Estimated by a model fitted to DFT

| formula | functional | remark | work of separation W_sep [J/m²] |
|---|---|---|---|
| cubic erbium antimonide (100)/hexagonal YGa2(0001) interface | ML-predicted r2SCAN+rVV10 | - | 1.83 |
| cubic germanium telluride (111)/zircon gadolinium vanadate (100) interface | ML-predicted r2SCAN+rVV10 | - | 0.43 |
| body-centered cubic tantalum(111)/hexagonal samarium(0001) interface | ML-predicted r2SCAN+rVV10 | - | 3.18 |
| cubic lanthanum antimonide (100)/cubic lithium chloride (100) interface | ML-predicted r2SCAN+rVV10 | this method failed a lab check: work of separation | 0.29 |